These calculated values have been blurred a little, so none is exact

formula, system, method, pairing energy (positive = bound) for (N_{O}–H_{i})⁰ formed from N_{O}⁻ + H_{i}⁺ [eV]
ferroelectric orthorhombic hafnium(IV) oxide, nitrogen-hydrogen pair (N_{O}–H_{i}), approximate HSE06, 0.85